Surrogate-model predictions for possibly hypothetical materials:

When CoLiO₈V₄ (space group R3m, #160) is calculated with ML-r2SCAN, quasi-harmonic to first order, the r2SCAN-calculated average linear thermal expansivity at T = 300 K is 7 10⁻⁶/K.